# Machine-learning estimates for materials that may not exist

ML-r²SCAN+rVV10 with HSE06 band edges predicts that a tantalum(110)/BaO-terminated cubic perovskite-structured barium titanate (001) stack has a ΦBn of -0.15 eV.
an ML model of a dielectric-dependent hybrid+SOC gives the SrₓPb₁₋ₓTiO₃ (x = 0.5)–potassium niobate heterointerface, pseudomorphic on PbTiO₃(001) (remark: this method failed a lab check) a VBO (first layer relative to the second layer) of 1.01 eV.
ML-r2SCAN predicts that CaCu4Li3O12 (space group P-421m) has an estimated VBM–CBM gap of 0.00 eV.
ML-r2SCAN predicts that a pair of Ru_Si and Si_Ru antisite defects in ScSi₃RuW₄ (space group I4mm, no. 107) (charge: 0) has a formation energy of a close antisite pair of 1.43 eV.